Surrogate-model predictions

Q: What does estimated r2SCAN+rVV10 give for MgPd(100) on top of Bi$_{2}$Te$_{2}$Se(0001) (remark: this method failed a lab check: work of separation)?
A: The interface separation energy is 1.2 J m-2.

Q: What does estimated r2SCAN+rVV10 give for TaN(10$\bar{1}$0) (P$\bar{6}$2m) on top of NdSe(100)?
A: The interface separation energy is 2.5 J m-2.

Task: estimate the estimated r2SCAN+rVV10 result for CoSi$_{2}$(110) on top of AlNbO$_{4}$(110) (remark: this method failed a lab check: work of separation).
Answer: interface separation energy 1.3 J m-2

Q: What does estimated r2SCAN+rVV10 give for I-42d CuAlTe2(001) on P21/c Pb2O3(10-1)?
A: The interface separation energy is 0.4 J m-2.